Estimated by a model fitted to DFT

* tetragonal ZrH2 (101) on half-Heusler DyNiSb (110): ML-estimated r2SCAN+rVV10 (remark: this method failed a lab check: work of separation) work of separation 1.82 J/m²
* orthorhombic Bi2SiO5 (110) on cubic SnTe (110): ML-estimated r2SCAN+rVV10 work of separation 0.58 J/m²
* Pnma NiGe(001) on R-3m HgIn(01-12): ML-estimated r2SCAN+rVV10 work of separation 1.7 J/m²
* cubic DyH2 (111) on γ-AgI (110): ML-estimated r2SCAN+rVV10 (remark: this method failed a lab check: work of separation) work of separation 0.81 J/m²